Approximate values from a learned model for real and hypothetical materials (not calculations)

We ran ML-r²SCAN on Br₄CoNi₃Y₄N₄ (space group P4̄2m) and found that its E_f is -1.25 eV atom⁻¹.
We ran ML-r²SCAN on Mn₃FeB (space group Pm3̄m) and found that its E_f is -0.01 eV atom⁻¹.